# ML estimates for real and hypothetical materials

ML-r²SCAN+rVV10 shifted to the HSE06 gap predicts that Cs2HgReCl8 (P-1) has an Abbe's number of 18.4.
ML-r²SCAN+rVV10 predicts that Tm6Hg3Bi4Pd (I41/a) has an ε″(633 nm) of 17.4.
ML-r²SCAN+rVV10 predicts that Pd3RuCl8 (C222) has a volume per atom of 23.1 A^3/atom.
ML-r²SCAN+rVV10 predicts that amorphous Si54Co31Ti15 oxynitride with 55% N (remark: a learned potential made the glass) has a cation coordination number (mean) of 4.34.
ML-HSE06 + spin-orbit coupling gives the Si0.78125Ge0.21875–Si0.96875Ge0.03125 heterointerface, strained to Ge (110) an estimated band gap Eg of the second layer of 0.81 eV.
ML-r2SCAN predicts that HfOs4Sb12 (Im-3) has an unscreened plasma energy of the conduction electrons of 1.77 eV.
ML-r2SCAN predicts that Rh8Ca (I4/mmm) has a stiffness matrix element C66 of 66.9 GPa.
ML-r²SCAN + spin-orbit coupling gives C6H4Ta2O4 (P2_1/c) an electronic band gap at the r2SCAN+SOC level of 2.24 eV.
ML-r2SCAN predicts that Fe2TiZr (P4/mmm) has an ε″(633 nm) of 20.7.
ML-r²SCAN+rVV10 gives Ga2Fe3SiTe9 (P-43m) an estimated direct band gap of 0.39 eV.
ML-r²SCAN+rVV10 shifted to the HSE06 gap gives PuNBr (P4/nmm) a n (E ∥ c, λ = 589 nm) of 2.74.
ML-r²SCAN+U predicts that Ti2Ni2MoWO12 (Cm) has a density of states effective mass of holes of 6.1 m_0.
ML-r²SCAN+rVV10 gives Cu4BiNO2 (Cmcm) a r.m.s. Fermi speed of 3.58 ×10⁵ m/s.
ML-r2SCAN gives La8Mg2In (C2/m) a volume per atom of 33.7 A^3/atom.
ML-r²SCAN+rVV10 predicts that Bi2Po2Sn (R-3m) has an energy of formation including the spin-orbit interaction of -0.03 eV per atom.
ML-r2SCAN gives BaSrCa2La2Mg2Cu2 (Pmm2) a θD of 172 K.